Estimates for ideal, clean interfaces

| compound | method | W_sep [J m⁻²] |
|---|---|---|
| P6/mmm BaAg5(0001) on P4/mmm SrNb4O6(001) | ML-r2SCAN+rVV10 | 1.34 |